According to ML-r2SCAN, BiZn2Y6 (space group I4cm) has an absorption cross section per particle volume (C_abs/V) for a small sphere immersed in water, 400 to 700 nm of 20.6 μm²/μm³.
At the ML-r²SCAN+rVV10 level, Pr3InTe2 (space group P-3m1) shows an absorption cross section per particle volume (C_abs/V) for a small sphere immersed in water, 400 to 700 nm of 21.3 μm²/μm³.
According to ML-r2SCAN, Au12Pd2Cu3Ta4 (space group P4/mmm) has an absorption cross section per particle volume (C_abs/V) for a small sphere immersed in water, 400 to 700 nm of 18.4 μm²/μm³.
At the ML-r2SCAN level, AuZrGe2 (space group Pmn21) shows an absorption cross section per particle volume (C_abs/V) for a small sphere immersed in water, 400 to 700 nm of 11.7 μm²/μm³.
At the ML-r2SCAN level, In6Ag6Ca (space group Immm) shows an absorption cross section per particle volume (C_abs/V) for a small sphere immersed in water, 400 to 700 nm of 11.9 μm²/μm³.
According to ML-r2SCAN, IrAg4In2Sc8Mg2 (space group P3m1) has an absorption cross section per particle volume (C_abs/V) for a small sphere immersed in water, 400 to 700 nm of 20.3 μm²/μm³.
At the ML-r2SCAN level, Zr5U4C9 (space group C2/m) shows an absorption cross section per particle volume (C_abs/V) for a small sphere immersed in water, 400 to 700 nm of 14.2 μm²/μm³.
According to ML-r2SCAN, Cu9Al2Si9Sb4 (space group P6_3/mmc) has an absorption cross section per particle volume (C_abs/V) for a small sphere immersed in water, 400 to 700 nm of 10.1 μm²/μm³.